| compound | space group | method | electron effective mass [m0] |
|---|---|---|---|
| Rb2HfI2Cl4 | I4/mmm | ML-r2SCAN+rVV10 | 2.0 |
| CaBe3V3PO14 | P2/m | ML-DFT-r2SCAN | 11 |
| RbNaGaCuO4 | Cc | ML-r2SCAN+U | 3 |
| Sr2Y4NbWO13 | P21/m | ML-DFT-r2SCAN | 3 |
| Te15H17ClO | P21 | ML-r2SCAN+rVV10 | 1.1 |
| Y3Al3Te3P4O25 | P42/mnm | ML-r2SCAN+rVV10 | 2.3 |
| C3HCs2N3O3 | C2/c | ML-r2SCAN+rVV10 | 3 |
| Rb5Si2P2HO12 | Cm | ML-DFT-r2SCAN | 0.5 |
| Zn6Sn10As6CO24F18 | P63/m | ML-DFT-r2SCAN | 1.3 |
| CsSrAsS4 | Pnma | ML-r2SCAN+rVV10 | 0.8 |
| CrV3(PO4)6 | R3 | ML-r2SCAN+U | 6 |
| CsSbS2 | Pbca | ML-r2SCAN+rVV10 | 0.9 |
| AcAu2(SO4)4 | C2/m | ML-DFT-r2SCAN | 9 |
| Sc2WN4 | P2/c | ML-DFT-r2SCAN | 0.8 |
| CsCuUTe3 | Cmcm | ML-r2SCAN+rVV10 | 2.8 |
| RbK3Cu2Te2 | Pm | ML-r2SCAN+rVV10 | 0.5 |